Machine-learning estimates, not calculations

compound & functional & remark & work of separation W$_{sep}$ [J m-2] \\
\hline
NaCl-type ThGe(100)/SnSe(010) (Cmcm) interface & ML-estimated r2SCAN+rVV10 & this method failed a lab check: work of separation & 1.23 \\
Ibam Ti6Ge5(010) on F-43m CuCl(110) & ML-estimated r2SCAN+rVV10 & this method failed a lab check: work of separation & 1.75 \\